Estimates, from a fitted model

Columns: ML-estimated energy gap [electron volts]; ML-estimated total thermal conductivity [W/mK]
La1.46Ca1.54Te4 [I-43d, No. 220] is 1.33, 0.98
K0.4Ag0.6Gd2CuS4 is 2.04, 0.95
Cu(HS)2 is 2.29, 3.46
Sr6Cs2S7 is 3.78, 2.29
Cs6Ho21ClO34 is 5.27, 1.80
Al2.9Ga0.1O5 is 8.37, 15.0
BaSrO2 is 4.64, 2.45
Ag3InGa0.25Al1.75Se6 is 2.02, 0.479
BaAgTeF is 2.45, 1.09
LiCdB3P4 is 1.77, 7.8
Ba3Mo3ClS8 is 0.94, 1.25
Sn0.22Ca0.78Se is 1.88, 1.57
HfK2PbS4 [C2/c, No. 15] is 1.95, 0.94
Tl2ZrPb2S6 [R32] is 1.14, 0.55
Ge3Ga0.03Bi2.97O10.5 is 3.50, 1.66
Ga1.27Sb0.73Se0.15 is 0.65, 4.18